NbLiI6 (R-3, rhombohedral); ML-r2SCAN+rVV10; estimated bandgap 0.64 eV
AuPt2PdMn2Ti6 (Pmc21, orthorhombic); ML-r²SCAN; G-modulus 57 GPa